Values estimated by a neural network for materials that may not exist (not calculations):

[ML-r2SCAN] Ba11Ca7IN9(0001) slab (P6mm, no. 183): workfunction = 3.0 eV
[ML-r²SCAN+rVV10] Rb3CeU2S6 (P63mc, no. 186): effective mass of a hole (m*h) = 4 mₑ
[ML-r2SCAN] Li2CoCrS4 (C2/m), (40-1) surface: ionization potential (IP) = 5.0 eV
[ML-r²SCAN, quasi-harmonic to first order] MgGa3 (Pmm2): r2SCAN-calculated average linear thermal expansivity at T = 300 K = 25 ppm/°C
[an ML model of the study of adsorption in HSE06+D4 (starting from r²SCAN's structures)] Ti2Ta5W2Hg2Te16(0001) slab (R-3m, no. 166): ΔE_ads(CO) at the HSE06-D4 level = -0.4 eV
[ML-r2SCAN] Ba3In2CuPt5 (P2/c) (remark: without LO-TO splitting): highest Γ-point phonon frequency = 207 cm^-1
[ML-r²SCAN, from the Fermi surface] Sc7NCl12 (R-3, no. 148): average plasma frequency = 0.9 eV
[ML-r²SCAN+rVV10] amorphous Hf47Zr44Te9 oxide (remark: a learned potential made the glass): formation energy relative to the pure elements = -3.5 eV/atom
[ML-r²SCAN+rVV10] Ta0.51Al0.4Si0.09O2.06 glass (remark: a learned potential made the glass): formation energy relative to the pure elements = -3.1 eV/atom
[ML-HSE06] Ba2Ga2O5 (F-43m, no. 216), N_{O} defect (remark: further charges may be stable): (0/-) charge transition level above the VBM = 2.2 eV
[ML-HSE06+SOC] Al0.9375Ga0.0625As0.3125P0.25Sb0.4375/In0.75Al0.25As on ZnSe(001) (remark: this method failed a lab check): valence band offset of Al0.9375Ga0.0625As0.3125P0.25Sb0.4375 with respect to In0.75Al0.25As = 0.0 eV
[ML-HSE06] Sr3Np2GeS2O8 (C2): high-frequency dielectric constant ε∞ = 4.2
[ML-r²SCAN+rVV10] cubic ScPd3 (100) on hexagonal CaAgAs (10-10) (remark: this method failed a lab check): work of separation W_sep = 2.6 J/m^2
[ML-r2SCAN] AgZn4Sn (C2/m): B0 = 70 GPa
[ML-HSE06] Sr4ScNbO8 (Pmmn), O vacancy (remark: further charges may be stable): (+/0) charge transition level above the VBM = 3.8 eV
[ML-HSE06+D3] Mn2Sc2S5 (I-4, no. 82), neutral V_{S} defect, μ_S at the S-rich limit: ΔEf = 4.1 eV